Properties predicted by machine learning for possibly hypothetical materials (not calculations).

At the ML-DFT-r2SCAN level, Ba<sub>2</sub>EuO<sub>6</sub>P (space group C2/c, no. 15) (at a temperature of 300 K) shows a phonon thermal conductivity of the isotopically pure crystal of 1.69 W/mK.

At the ML-DFT-r2SCAN level, O solute in Ag at 700 K shows a ΔG<sub>seg</sub> at grain boundaries of -0.34 eV.